{"formula": "Nb2Fe3Al", "sg": "P63/mmc", "case": "(0001) surface", "xc": "ML-r2SCAN", "work function φ [eV]": 4.09}
{"formula": "Cu₂SiTe₃", "sg": "Cc, No. 9", "case": "carbon interstitial", "xc": "an ML model of the study of a defect (r2SCAN+rVV10, against HSE06's band edges)", "remark": "further charges may be stable", "defect formation energy at mid-gap under the most favorable growth conditions [eV]": 3.64}
{"formula": "amorphous Ga₀.₇₆Y₀.₂₄O₁.₅", "xc": "ML-r2SCAN", "remark": "a learned potential made the glass", "formation energy per atom (ΔEf) [eV per atom]": -2.57}
{"formula": "(101̄) K₆ScNb₃Ge₆O₂₄ surface", "sg": "P1, No. 1", "xc": "ML-r2SCAN", "surface energy [J/m^2]": 0.86}